ML estimates for materials that may not exist:

With ML-r²SCAN+rVV10 with HSE06 band edges, we obtain for InSe (0001) [P63/mmc] deposited on tetragonal CuInS2 (101) a VBO (InSe relative to CuInS2) of 0.03 eV.
Calculations on tetragonal ReRhPd2 (P4/mmm) with ML-r2SCAN yield an estimated electronic band gap of 0.00 eV.
Calculations on the TiSi2/N-terminated diamond (100) metal-semiconductor junction with ML-r2SCAN yield a specific interface energy γi of 2.15 J/m^2.
Calculations on non-crystalline As17Ga15S38Si30 with ML-r²SCAN+D3 (remark: a learned potential made the glass) yield an estimated band gap (tail states excluded) of 1.89 eV.
With ML-r²SCAN with HSE06 band edges, we obtain for a Cr_{Cu} center in monoclinic CuSi2P3 (Cc) (growth conditions most conducive to defect formation) (remark: further charges may be stable) a defect formation enthalpy with the Fermi energy at midgap of 1.38 eV.
Calculations on a-Dy0.9Zr0.1O1.55 deposited on 4H-SiC with ML-r²SCAN with hybrid band edges (remark: a learned potential made the glass; this method failed a lab check; 4f levels left out) yield a CBO (Dy0.9Zr0.1O1.55 relative to 4H-SiC) of -0.14 eV.
With ML-r²SCAN+rVV10, we obtain for cubic Fr2NaSb (F-43m) a B0 of 14.2 GPa.
With ML-r2SCAN, we obtain for tetragonal Ca2Tl3In18 (P4mm) an estimated electronic band gap of 0.00 eV.
With ML-r²SCAN+rVV10, we obtain for Ag3IrBr8 (R-3m) a G of 8.4 GPa.
Calculations on cubic Y6Mg23Co (Fm-3m) with ML-r2SCAN yield an enthalpy of formation of -0.08 eV atom⁻¹.
Calculations on non-crystalline Ag11As4In24Se61 with ML-r²SCAN+rVV10 (remark: a learned potential made the glass) yield a volumetric mass density of 5.69 g/cm^3.
With ML-r2SCAN, we obtain for the (10-12) face of hexagonal ThCo3Hg2 (P6/mmm) a work function of 3.90 eV.
Calculations on orthorhombic Ta2Ru3Rh3 (Pmmm) with ML-r2SCAN yield an estimated electronic band gap of 0.00 eV.
Calculations on the (11-2) surface of HgAu2SnSeS3 (Cm) with ML-r²SCAN+rVV10 yield an E_vac − E_VBM of 5.89 eV.
With ML-r²SCAN+rVV10, we obtain for triclinic C30H24Cl2LiN4Co2 (P-1) an effective mass (holes) of 19.7 m₀.
With an ML model of a learned potential, we obtain for non-crystalline As9S46Sb8Si27Te10 a volumetric mass density of 2.63 g/cm^3.
With ML-r²SCAN+rVV10, we obtain for BaZn13GaPd3Rh5 (P4/mmm) a G of 47.1 GPa.
With ML-r²SCAN+rVV10, we obtain for orthorhombic Rb2LiNbS4 (Fddd) an estimated electronic band gap of 2.65 eV.
Calculations on cubic La4Si3O12 (I-43d) with ML-r2SCAN yield an estimated electronic band gap of 5.08 eV.
With ML-r²SCAN+rVV10, we obtain for the (0001) face of trigonal Na2CeP2 (P-3m1) an E_vac − E_VBM of 2.84 eV.
Calculations on a V_{Sn}^{×} center in tetragonal Tl3Zn13CuSnS18 (I-42m) (tin chemical potential at its upper limit) with ML-r2SCAN yield a formation enthalpy of 1.78 eV.
With ML-RPBE, we obtain for the (010) face of orthorhombic Ba3Sc5 (Cmcm) a RPBE-calculated adsorption energy E_ads for HCOO of -3.27 eV.
With ML-GW (G₀W₀@r²SCAN), we obtain for Ga3SiS6 (P21) an estimated electronic band gap of 3.27 eV.
With ML-r²SCAN+rVV10, we obtain for non-crystalline Pb0.56Al0.44O1.22 (remark: a learned potential made the glass) a formation energy relative to the pure elements of -2.16 eV atom⁻¹.
With ML-r2SCAN, we obtain for SrCd on amorphous HfO2 (remark: a learned potential made the glass) an unrelaxed Wad of 2.25 J/m^2.
With ML-r²SCAN+rVV10, we obtain for non-crystalline Si0.51Lu0.33La0.16O1.755 (remark: a learned potential made the glass) a formation energy relative to the pure elements of -3.38 eV atom⁻¹.
With ML-r2SCAN, we obtain for orthorhombic ZrTiAs2Te2 (Cmmm) an enthalpy of formation of -0.84 eV atom⁻¹.
With ML-r2SCAN, we obtain for the TiP/Si (111) metal-semiconductor junction, with Sb segregation a specific interface energy γi of 1.39 J/m^2.
With ML-r²SCAN+rVV10, we obtain for Im-3m Li(110) on R-3m Ti8C5(01-12) (remark: this method failed a lab check) a separation work of 1.77 J/m^2.
Calculations on monoclinic Mn2Au6In (C2/m) with ML-PBEsol yield an intrinsic resistivity at 300 K of 14.6 micro-ohm cm.
With ML-r2SCAN, we obtain for cubic Si5Se2S8 (Fm-3) an isotropic average of the lattice thermal conductivity tensor at room temperature without isotopic disorder (phonon Boltzmann equation, r2SCAN meta-GGA) of 1.60 W/(m K).
Calculations on the (0001) face of hexagonal Li3Ni8Hg (P63/mmc) with ML-r2SCAN yield a work function of 3.89 eV.